hexagonal CaLaNi$_{4}$Pt$_{6}$ (10$\bar{1}$1) (space group P6/mmm) by ML-r2SCAN -> γ$_{surf}$ 1.8 J m-2